Estimates, from a fitted model

Each compound, then its ML-estimated formation enthalpy [eV/atom]
Ge$_{3}$Hf$_{5}$Se = -0.95
I$_{3}$Ta = -0.54
KYbCuI6 = -1.14
CaO$_{4}$Pr$_{2}$ [#62] = -3.56
F$_{4}$Re = -2.12
Al$_{13}$La = -0.16
CaP6 = -0.40
Co$_{11}$PrTi = -0.11